Ba9Na2Np2Ru2O23 (P1)
functional: ML-r2SCAN
remark: without LO-TO splitting
highest optical phonon frequency at Γ: 787 cm-1

glassy 67.5SiO2–25.8Sc2O3–6.6Y2O3 (mol%)
functional: ML-r²SCAN+rVV10
remark: a learned potential made the glass
energy of formation from the elements: -3.36 eV/atom